Approximate values from a learned model for materials that may not exist (not simulated directly):

We ran ML-r2SCAN with HSE06 band edges on a Cd monovacancy (VCd) in Ac1 Cd2 F8 K1 [I-4m2] (remark: further charges may be stable) and found that its E(0/−) - E_VBM is 1.72 eV.
When a Fm-3m K2Pt(110)/Fm-3m MgS(100) stack is calculated with ML-r2SCAN+rVV10 with HSE06 band edges, the valence-band edge of K2Pt above that of MgS is 1.03 eV.
When amorphous Pb52Hf26Mg14W8 oxide is calculated with ML-r2SCAN+rVV10 (remark: a learned potential made the glass), the elastic modulus (E) is 50.9 GPa.
When the (112) surface of SrHfZrO5 [P-4m2] is calculated with ML-r²SCAN, the surface energy is 1.12 J/m².